Estimated by a model fitted to DFT

## germanium, complex of substitutional Bi and a monovacancy (Bi_Ge–V_Ge)
estimated HSE06 results
pairing energy (energy released on pairing) for (Bi_Ge-V_Ge)^2- formed from Bi_Ge^1+ + V_Ge^3-: 1.64 eV

## ordered Hf0.5Zr0.5O2 (#7), complex of La at the Zr position and W at the Zr position (La_Zr–W_Zr), an ordered alloy
estimated HSE06 results
pairing energy (energy released on pairing) for (La_Zr-W_Zr)^0 formed from La_Zr^1- + W_Zr^1+: 0.35 eV

## bixbyite indium oxide (#206), complex of As at the In position and Cl at the O position (As_In–Cl_O)
ML-predicted HSE06 results
pairing energy (energy released on pairing) for neutral pair from neutral constituents: 0.52 eV

## rutile tin dioxide, complex of Se at the O position and the K interstitial (Se_O–K_i)
ML-predicted HSE06 results
pairing energy (energy released on pairing) for (Se_O-K_i)^5+ formed from Se_O^4+ + K_i^1+: -0.95 eV

## gallium arsenide, complex of Be at the Ga position and Mn at the Ga position (Be_Ga–Mn_Ga)
ML-HSE06 results
pairing energy (energy released on pairing) for (Be_Ga-Mn_Ga)^1- formed from Be_Ga^1- + Mn_Ga^0: 0.01 eV

## 2H-tungsten diselenide (#194), complex of I at the Se position and the Be interstitial (I_Se–Be_i)
surrogate HSE06 results
pairing energy (energy released on pairing) for (I_Se-Be_i)^2+ formed from I_Se^1+ + Be_i^1+: -0.56 eV

## m-zirconia, complex of Al at the Zr position and Te at the O position (Al_Zr–Te_O)
ML-HSE06 results
pairing energy (energy released on pairing) for neutral pair from neutral constituents: 2.75 eV

## hafnium oxide (#29), complex of F at the O position and La at the Hf position (F_O–La_Hf)
ML-predicted HSE06 results
pairing energy (energy released on pairing) for (F_O-La_Hf)^2+ formed from F_O^1+ + La_Hf^1+: 0.09 eV

## quartz (silica) (#154), complex of Li at the Si position and the Li interstitial (Li_Si–Li_i)
estimated HSE06 results
pairing energy (energy released on pairing) for (Li_Si-Li_i)^1- formed from Li_Si^2- + Li_i^1+: 3.32 eV

## α-alumina (#167), complex of B at the Al position and I at the O position (B_Al–I_O)
estimated HSE06 results
pairing energy (energy released on pairing) for (B_Al-I_O)^3- formed from B_Al^2- + I_O^1-: 2.55 eV

## 2H-tungsten disulfide (#194), complex of Cu at the W position and In at the W position (Cu_W–In_W)
ML-predicted HSE06 results
pairing energy (energy released on pairing) for (Cu_W-In_W)^1- formed from Cu_W^0 + In_W^1-: 0.38 eV

## silicon, complex of the vanadium interstitial and the vanadium interstitial
ML-estimated HSE06 results
pairing energy (energy released on pairing) for (vanadium_i-vanadium_i)^1+ formed from vanadium_i^0 + vanadium_i^1+: 1.26 eV

## 4H-silicon carbide, complex of In at the C position and interstitial C (In_C–C_i)
ML-HSE06 results
pairing energy (energy released on pairing) for (In_C-C_i)^1- formed from In_C^1- + C_i^0: 1 eV

## wurtzite ZnO (P63mc), Be on Zn's site next to Ca on Zn's site
estimated HSE06 results
pairing energy (energy released on pairing) for (Be_Zn-Ca_Zn)^1+ formed from Be_Zn^1+ + Ca_Zn^0: 0.32 eV

## gallium nitride, complex of In at the Ga position and K at the Ga position (In_Ga–K_Ga)
surrogate HSE06 results
pairing energy (energy released on pairing) for (In_Ga-K_Ga)^0 formed from In_Ga^0 + K_Ga^0: 0.07 eV

## hexagonal lanthanum oxide (#164), complex of I at the O position and Te at the O position (I_O–Te_O)
ML-HSE06 results
pairing energy (energy released on pairing) for (I_O-Te_O)^3+ formed from I_O^1+ + Te_O^2+: 0.68 eV

## HfSiO4 (I41/amd), Y on Hf's site next to interstitial F
estimated HSE06 results
pairing energy (energy released on pairing) for (Y_Hf-F_i)^2- formed from Y_Hf^1- + F_i^1-: -0.08 eV

## antiferrodistortive strontium titanate, complex of Re at the Sr position and a Sr-on-Ti antisite defect (Re_Sr–Sr_Ti)
ML-HSE06 results
pairing energy (energy released on pairing) for (Re_Sr-Sr_Ti)^2- formed from Re_Sr^0 + Sr_Ti^2-: 0.39 eV

## Si2N2O (Cmc21), As on O's site next to As on Si's site
ML-estimated HSE06 results
pairing energy (energy released on pairing) for p-type limit, EF = Ev: -0.5 eV

## hexagonal boron nitride, complex of Nb at the B position and Si at the B position (Nb_B–Si_B)
ML-HSE06 results
pairing energy (energy released on pairing) for (Nb_B-Si_B)^2- formed from Nb_B^1- + Si_B^1-: 0.92 eV

## C-type yttrium oxide, complex of the Fe interstitial and interstitial O (Fe_i–O_i)
surrogate HSE06 results
pairing energy (energy released on pairing) for (Fe_i-O_i)^1+ formed from Fe_i^1+ + O_i^0: 1.59 eV

## aluminum nitride, complex of P at the N position and Ti at the Al position (P_N–Ti_Al)
ML-HSE06 results
pairing energy (energy released on pairing) for (P_N-Ti_Al)^0 formed from P_N^0 + Ti_Al^0: 0.39 eV

## beta-gallium oxide (#12), complex of Mo at the Ga position and Se at the O position (Mo_Ga–Se_O)
surrogate HSE06 results
pairing energy (energy released on pairing) for neutral pair from neutral constituents: 0.16 eV

## 2H-molybdenum disulfide (#194), complex of Lu at the Mo position and a S vacancy (Lu_Mo–V_S)
surrogate HSE06 results
pairing energy (energy released on pairing) for (Lu_Mo-V_S)^2- formed from Lu_Mo^1- + V_S^1-: -0.2 eV

## aluminum arsenide, complex of F at the As position and Mg at the Al position (F_As–Mg_Al)
estimated HSE06 results
pairing energy (energy released on pairing) for (F_As-Mg_Al)^1+ formed from F_As^2+ + Mg_Al^1-: 1.65 eV

## C-type scandium oxide, complex of In at the Sc position and Sn at the Sc position (In_Sc–Sn_Sc)
ML-predicted HSE06 results
pairing energy (energy released on pairing) for neutral pair from neutral constituents: 0.02 eV

## magnesium oxide, complex of F at the O position and Sr at the Mg position (F_O–Sr_Mg)
surrogate HSE06 results
pairing energy (energy released on pairing) for n-type limit, EF = Ec: 0.61 eV

## wurtzite beryllium oxide, complex of In at the Be position and the C interstitial (In_Be–C_i)
ML-predicted HSE06 results
pairing energy (energy released on pairing) for (In_Be-C_i)^2+ formed from In_Be^1+ + C_i^1+: -0.44 eV

## gallium phosphide, complex of Cd at the Ga position and Y at the Ga position (Cd_Ga–Y_Ga)
ML-predicted HSE06 results
pairing energy (energy released on pairing) for EF = Ev + Eg/2: 0 eV

## rutile (titanium dioxide), complex of N at the O position and the K interstitial (N_O–K_i)
ML-predicted HSE06 results
pairing energy (energy released on pairing) for (N_O-K_i)^0 formed from N_O^1- + K_i^1+: 0.06 eV